Output of a DFT surrogate for materials that may not exist.

| compound | symmetry | method | remark | maximum zone-center phonon frequency (no LO-TO splitting) [cm⁻¹] |
|---|---|---|---|---|
| Al2Zn3GaGe4As5 | R3m | ML-r2SCAN+rVV10 | without LO-TO splitting | 369 |
| rhombohedral PtTh3O8 | R-3m | ML-r2SCAN+U+rVV10 | without LO-TO splitting | 650 |